Estimates, from a fitted model

The ML-estimated melting temperature T_m of Ti5Ni3 at room temperature is 1600 K.

# ML-estimated mean atomic volume of LiH6C2PO3Si: 9.82 Å³

Right, the ML-estimated total thermal conductivity of GeTeO3 (R-3, No. 148) is 0.028 W/(cm K).

As for MgZnS0.98Se0.02F, its ML-estimated ionisation energy is 6.40 eV.